Approximate values from a learned model for real and hypothetical materials.

Ho2 Si1 Zn1 in No. 18
functional: ML-r2SCAN meta-GGA
remark: probably metallic, and in good metals electrons carry most of the heat
minimum lattice contribution to the thermal conductivity: 0.65 W/(m·K)

Ba3PtSe in P3m1
functional: ML-r²SCAN+rVV10
remark: probably metallic, and in good metals electrons carry most of the heat
minimum lattice contribution to the thermal conductivity: 0.21 W/(m·K)

Ge13 N9 Si6 Sr11 Y3 in No. 125
functional: ML-r2SCAN meta-GGA
remark: probably metallic, and in good metals electrons carry most of the heat
minimum lattice contribution to the thermal conductivity: 0.9 W/(m·K)

Cu2 Ga1 Ir1 Rh1 Ti1 in No. 38
functional: ML-r2SCAN meta-GGA
remark: probably metallic, and in good metals electrons carry most of the heat
minimum lattice contribution to the thermal conductivity: 1.0 W/(m·K)

Mg1 O7 Pd3 in No. 148
functional: ML-r²SCAN+U
minimum lattice contribution to the thermal conductivity: 1.1 W/(m·K)

P1 Sc8 Se3 Te4 in No. 12
functional: ML-r2SCAN meta-GGA
remark: probably metallic, and in good metals electrons carry most of the heat
minimum lattice contribution to the thermal conductivity: 0.77 W/(m·K)

fergusonite HoTaO4 in No. 15
functional: ML-r2SCAN meta-GGA
minimum lattice contribution to the thermal conductivity: 1.2 W/(m·K)

Hf1 Mg1 O6 Sm2 in No. 14
functional: ML-r2SCAN meta-GGA
minimum lattice contribution to the thermal conductivity: 1.3 W/(m·K)